Surrogate-model predictions

surrogate HSE06 gives B on As's site next to Ta on B's site in cubic BAs in F-43m a pairing energy (isolated defects minus complex) for neutral pair from neutral constituents of 3.62 eV.
ML-HSE06 gives a nearest-neighbor Fᵢ–Nᵢ pair in GaAs a pairing energy (isolated defects minus complex) for (Fᵢ-Nᵢ)²⁻ from Fᵢ⁻ + Nᵢ⁻ of 0.09 eV.
estimated HSE06 predicts that a vacancy of Ge next to a vacancy of Ge in α-quartz GeO2 in P3121 has a pairing energy (isolated defects minus complex) for (Vac_Ge-Vac_Ge)⁰ from Vac_Ge⁰ + Vac_Ge⁰ of 2.2 eV.
estimated HSE06 gives a nearest-neighbor Sc_La–Zr_Al pair in rhombohedral perovskite AlLaO₃ a pairing energy (isolated defects minus complex) for (Sc_La-Zr_Al)²⁺ from Sc_La⁺ + Zr_Al⁺ of 0.08 eV.
ML-HSE06 predicts that a nearest-neighbor Mo_Hf–Fᵢ pair in o-HfO₂ in #29 has a pairing energy (isolated defects minus complex) for (Mo_Hf-Fᵢ)⁴⁻ from Mo_Hf³⁻ + Fᵢ⁻ of -0.08 eV.
ML-estimated HSE06 predicts that a nearest-neighbor Hᵢ–Nᵢ pair in diamond (C) has a pairing energy (isolated defects minus complex) for neutral pair from neutral constituents of 3.65 eV.
ML-predicted HSE06 gives a nearest-neighbor Mn_Al–Zr_Al pair in AlN a pairing energy (isolated defects minus complex) for Fermi level in the middle of the gap of 0.76 eV.
estimated HSE06 predicts that a nearest-neighbor Mg_B–Vac_N pair in h-BN has a pairing energy (isolated defects minus complex) for (Mg_B-Vac_N)⁰ from Mg_B⁻ + Vac_N⁺ of 4.5 eV.